Estimates, from a fitted model

Columns: ML-estimated Young's modulus [gigapascals]; ML-estimated heat of formation [eV per atom]
Pr0.74Ti0.26 | 43 -0.05
W0.8Mo0.2Si2 | 430 -0.36
Al2Fe2.7Cu0.3Si3O12 | 230 -2.73
Ba0.42Ni4Sb6.92Sn5.08 | 110 -0.26
Na7Ta3Ge3C7 | 80 -0.10
V0.24Zr0.054Ti0.486Ta0.22C | 470 -0.81
Mn3In0.91C0.95B0.05 | 170 -0.11
PrGdGe | 80 -0.82
CrFeGe | 160 -0.13
Ta0.5V0.5C | 490 -0.65
Li0.3Ni0.7 | 140 -0.08
Mn0.1305Nb0.7395B2 | 514 -0.66
hexagonal Si0.3Pd0.7C1.017B0.015 (space group P63mc, no. 186) | 130 0.20
Nd2SrFe2S7 | 76 -1.67
Ni16Hg6B7 (space group Fm-3m) | 170 -0.16
Br13Ga126 | 68 -0.19